Estimates from a network trained on simulations for known or invented materials:

[ML-r2SCAN shifted to the HSE06 gap+SOC] CsKPdBr4 in Pmmm: Abbe number (ν_d) = 16.4
[ML-r²SCAN] monoclinic Al2Au4Zr3 in C2/m: interband ε_2 at 1.25 eV = 25.1
[ML-r2SCAN+rVV10] tetragonal Ba2O3 in I-42m: m* of holes parallel to the (001) plane = 2.77 mₑ
[ML-r²SCAN] SrGe5Br2O8 in P42/mmc: predicted volumetric deformation potential of the energy gap = -0.93 eV
[ML-r²SCAN] orthorhombic CoTaB3 in Cmcm: lowest bare plasma energy over all polarisations = 3.39 eV
[ML-r2SCAN+rVV10] tetragonal Ni4Sb2S in I4/mmm: interband ε_2 at 5 eV = 7.16
[ML-r²SCAN] tetragonal AuPtLa in P4/nmm: lowest bare plasma energy over all polarisations = 3.39 eV
[ML-r²SCAN] AuPd4Pt in Cmmm: Drude plasma energy (maximum over directions) = 5.74 eV
[ML-r2SCAN+rVV10] YTe2 in P4/nmm: reflectivity (650 nm) = 26.8 %
[ML-r²SCAN] triclinic V4Ra3Ba3O16 in P-1, temperature: 300 K: heat-capacity-weighted anharmonic phonon linewidth as a percentage of frequency = 5.90
[ML-r2SCAN+rVV10] Pbca PdSe2(001) on Pca21 ZrO2(110), fit 3: interface dipole Δ = -0.04 eV
[ML-r2SCAN+rVV10] monoclinic TaS3 in P21/c: V/N = 19.4 Å3/atom
[ML-r2SCAN+SOC] tetragonal CaTlKCl4 in I4mm: conduction-band spin-splitting constant α = 0.3218 eV Å
[ML-r²SCAN] monoclinic Ir2MoMn8Y3 in P2/m: energetic preference for ferromagnetism over the lowest-lying alternative ordering = -188 meV per magnetic atom
[ML-r²SCAN] orthorhombic RuY2Si10 in Pbam: bare Drude plasma energy = 2.77 eV
[ML-r2SCAN+rVV10 with HSE06 band edges] lead (100)/zinc tin antimonide (110) contact, coincidence cell 3 (remark: this method failed a lab check): p-SBH = -0.04 eV
[ML-r²SCAN] tetragonal SnIrS in I422: cohesive energy E_c including the spin-orbit interaction = 4.55 eV/atom
[ML-r²SCAN] tetragonal ScNiAg2B2Pt2 in P4/mmm: DOS at the Fermi level = 0.376 per eV per atom
[ML-r2SCAN+U and HSE06] monoclinic SrGeTe2WO11 in C2: maximum longitudinal piezoelectric voltage coefficient = 71 mV m/N
[ML-r²SCAN] orthorhombic Al9Ac2 in Cmcm: spectral width of the indefinite-permittivity range = 0.000 eV
[ML-r²SCAN] monoclinic ScCaAsSe in P21: highest piezoelectric harvester figure of merit = 0.39 GPa
[ML-r²SCAN] hexagonal Al6Cu4Mg in P-6m2: bare Drude plasma energy = 5.49 eV
[ML-r²SCAN] orthorhombic Ag2Nb2Ta4ScS12 in Cmcm: interband ε_2 at 1 eV = 1.71
[ML-r²SCAN] monoclinic Ag10Cd2Ti5Mg3S20 in C2/c: lattice vibrational free energy at 600 K = -162 meV per atom